Surrogate-model predictions

compound & symmetry & system & theory & remark & result \\
\hline
α-quartz SiO2 & P3221 & Si vacancy next to a Na_i interstitial & ML-predicted HSE06 & shallow levels aren't counted & transition level above valence band (-1/-2) 4.41 eV \\
monoclinic HfO2 & P21/c & nearest-neighbor pair of a potassium atom at an interstitial site and a Si_Hf substitution & ML-predicted HSE06 & shallow levels aren't counted & transition level above valence band (+1/0) 4.53 eV \\
cubic In2O3 & - & zinc atom occupying an indium site beside a beryllium atom occupying an indium site & ML-predicted HSE06 & shallow levels aren't counted & (-1/-2) level measured from the valence band maximum 1.73 eV \\